Properties predicted by machine learning for possibly hypothetical materials (not simulated directly)

Zn3Cs2GeP4 [Ibam, #72]; ML-r²SCAN; magnetic moment 0.000 μB/atom
Mn2GaO4 [I41/amd, #141]; ML-r²SCAN+U; spin polarization at EF 44 %
NiGeBiO6 [P42nm]; ML-r²SCAN+U; saturation magnetization 0.069 T
ZnCo3Ti4 [Pmmm, #47]; ML-r²SCAN; product of resistivity and electron mean free path along the least favourable axis 21.4 ×10⁻¹⁶ Ω m²